Estimates for ideal, clean interfaces

According to ML-r2SCAN+rVV10, tetragonal TbVO₄(100) covered by orthorhombic Pt₂Ge₃(100) (remark: this method failed a lab check: work of separation) has a W_sep of 1.1 J/m².
At the ML-r2SCAN+rVV10 level, tetragonal BaHfN₂(001) covered by tetragonal Ti₅Si₄(001) (remark: this method failed a lab check: work of separation) shows a W_sep of 1.4 J/m².
At the ML-r2SCAN+rVV10 level, orthorhombic AlGaN₂(100) [wurtzite (11-20)] covered by cubic SmRh(110) (remark: this method failed a lab check: work of separation) shows a W_sep of 2.3 J/m².
At the ML-r2SCAN+rVV10 level, orthorhombic NiSi(001) covered by cubic CoAl(110) shows a W_sep of 3.6 J/m².
According to ML-r2SCAN+rVV10, cubic Au(100) covered by orthorhombic PdGe(011) has a W_sep of 2.3 J/m².
According to ML-r2SCAN+rVV10, hexagonal GaN(112̄0) covered by tetragonal TiSb₂(101) (remark: this method failed a lab check: work of separation) has a W_sep of 1.5 J/m².
At the ML-r2SCAN+rVV10 level, orthorhombic RuP₂(010) covered by orthorhombic HfTe₅(010) (remark: this method failed a lab check: work of separation) shows a W_sep of 0.5 J/m².
At the ML-r2SCAN+rVV10 level, orthorhombic MoO₃(100) covered by orthorhombic CaH₂(001) shows a W_sep of 0.7 J/m².
At the ML-r2SCAN+rVV10 level, cubic Rh(100) covered by monoclinic Pt₃Si(101̄) shows a W_sep of 3.9 J/m².
At the ML-r2SCAN+rVV10 level, cubic Pt(111) covered by cubic TiIr₃(111) shows a W_sep of 5.4 J/m².
At the ML-r2SCAN+rVV10 level, P63/mmc La(0001) on R-3m Y2C(0001) shows a W_sep of 1.8 J/m².
According to ML-r2SCAN+rVV10, cubic LiBr(110) covered by cubic TiRu(110) (remark: this method failed a lab check: work of separation) has a W_sep of 0.9 J/m².